Estimated by a model fitted to DFT

According to ML-estimated r2SCAN+rVV10, tetragonal Hf$_{5}$Te$_{4}$(110) on rhombohedral NaTlO$_{2}$(10-14) (remark: this method failed a lab check: work of separation) has an ideal work of separation (W$_{sep}$) of 1.78 J/m^2.
At the ML-estimated r2SCAN+rVV10 level, monoclinic zinc tungstate (110) on trigonal samarium oxysulfide (0001) shows an ideal work of separation (W$_{sep}$) of 1.42 J/m^2.
According to ML-estimated r2SCAN+rVV10, tetragonal tin(100) on orthorhombic strontium zinc oxide (001) (remark: this method failed a lab check: work of separation) has an ideal work of separation (W$_{sep}$) of 1.26 J/m^2.
At the ML-estimated r2SCAN+rVV10 level, cubic rubidium germanium iodide (100) on tetragonal calcium peroxide (001) shows an ideal work of separation (W$_{sep}$) of 0.23 J/m^2.
According to ML-estimated r2SCAN+rVV10, cubic YMg(110) on cubic strontium titanate (100) (remark: this method failed a lab check: work of separation) has an ideal work of separation (W$_{sep}$) of 1.95 J/m^2.
At the ML-estimated r2SCAN+rVV10 level, orthorhombic barium iodide (100) on cubic potassium bromide (100) shows an ideal work of separation (W$_{sep}$) of 0.18 J/m^2.
According to ML-estimated r2SCAN+rVV10, fluorite-type PtIn$_{2}$(111) on 1T-PdTe$_{2}$(0001) has an ideal work of separation (W$_{sep}$) of 1.06 J/m^2.
At the ML-estimated r2SCAN+rVV10 level, Fm-3m Ag(111) on P21/c Pd7Se2(10-1) shows an ideal work of separation (W$_{sep}$) of 2.28 J/m^2.
At the ML-estimated r2SCAN+rVV10 level, Fm-3m HfN(100) on Fm-3m Li2Te(111) (remark: this method failed a lab check: work of separation) shows an ideal work of separation (W$_{sep}$) of 0.68 J/m^2.
At the ML-estimated r2SCAN+rVV10 level, L12 VRh$_{3}$(110) on cubic LaRu$_{2}$(110) shows an ideal work of separation (W$_{sep}$) of 4.75 J/m^2.
According to ML-estimated r2SCAN+rVV10, orthorhombic trinickel boride (011) on orthorhombic Ir$_{2}$Si(001) has an ideal work of separation (W$_{sep}$) of 4.82 J/m^2.
At the ML-estimated r2SCAN+rVV10 level, Ru(0001) on B2O3(01−11) (trigonal boria structure) (remark: this method failed a lab check: a work of adhesion's change between two substrates) shows a separation work of 0.55 J/m^2.
According to ML-estimated r2SCAN+rVV10, tetragonal iron palladium (001) on cubic cadmium sulfide (100) (remark: this method failed a lab check: work of separation) has an ideal work of separation (W$_{sep}$) of 2.57 J/m^2.
According to ML-estimated r2SCAN+rVV10, Cmcm AgCuS(110) on P4mm BaTiO3(100) has an ideal work of separation (W$_{sep}$) of 0.87 J/m^2.
According to ML-estimated r2SCAN+rVV10, orthorhombic gadolinium aluminate (001) on cubic carbon(100) has an ideal work of separation (W$_{sep}$) of 2.55 J/m^2.
At the ML-estimated r2SCAN+rVV10 level, L12 NbIr$_{3}$(100) on orthorhombic lanthanum scandate (001) (remark: this method failed a lab check: work of separation) shows an ideal work of separation (W$_{sep}$) of 2.22 J/m^2.
According to ML-estimated r2SCAN+rVV10, hexagonal Ta$_{3}$AlC$_{2}$(0001) on orthorhombic BiTi$_{8}$O$_{7}$(010) has an ideal work of separation (W$_{sep}$) of 3.58 J/m^2.
According to ML-estimated r2SCAN+rVV10, tetragonal CsAgO(110) on cubic potassium chloride (100) has an ideal work of separation (W$_{sep}$) of 0.26 J/m^2.
According to ML-estimated r2SCAN+rVV10, Pm-3m ZrRh3(100) on P63/mmc Co(0001) has an ideal work of separation (W$_{sep}$) of 4.25 J/m^2.
At the ML-estimated r2SCAN+rVV10 level, cubic Mo$_{3}$Ge(100) on fcc aluminum(110) shows an ideal work of separation (W$_{sep}$) of 3.92 J/m^2.
According to ML-estimated r2SCAN+rVV10, Pm-3m SrTl(111) on Fm-3m ThN(111) has an ideal work of separation (W$_{sep}$) of 1.7 J/m^2.
At the ML-estimated r2SCAN+rVV10 level, Na(110) on LaGaO3(010) (orthorhombic perovskite structure) (remark: this method failed a lab check: a work of adhesion's change between two substrates) shows a separation work of 2.25 J/m^2.
At the ML-estimated r2SCAN+rVV10 level, anti-ThCr2Si2-type Gd$_{2}$BiO$_{2}$(001) on rhombohedral RbHoSe$_{2}$(10-11) (remark: this method failed a lab check: work of separation) shows an ideal work of separation (W$_{sep}$) of 1.22 J/m^2.
According to ML-estimated r2SCAN+rVV10, a titanium aluminide (101)/lithium fluoride (001) stack (remark: this method failed a lab check: a work of adhesion's change between two substrates) has a separation work of 0.36 J/m^2.